Output of a DFT surrogate for possibly hypothetical materials (not simulated directly):

Crystal	Symmetry	Method	Predicted energy band gap [eV]
Al₂BeSe₄	#164	ML-HSE06	1.9
Sr3O2(SO4)	I41/amd	ML-HSE06	4.2
ZrHfGd₂F₁₄	#4	ML-HSE06	8.7
Zn2CdTe3	Cc	ML-HSE06	2.0
C₁₄H₁₀N₄O₄	#15	ML-HSE06	3.0
Na₃CsC₄O₈	#2	ML-HSE06	5.3
PaCeC₂	#166	ML-HSE06	0.0
BaKBO₃	#194	ML-HSE06	4.5
In₅AgMg₄	#123	ML-HSE06	0.0
AgS₂O₈I	#12	ML-HSE06	3.1
CaLaCuGaO5	Cm	ML-HSE06	2.9
Cs16Ag7Bi8RbBr48	R-3	ML-HSEsol	2.6
CuLiNaSiTe₄	#11	ML-HSE06	0.0
CdPbLi₂F₈	#8	ML-G0W0 with spin-orbit coupling	6.0
CaGe₂Se₅	#15	ML-GW (G0W0 from r2SCAN)	2.4
Ag₃As₃TiSe₈	#19	ML-HSE06	1.4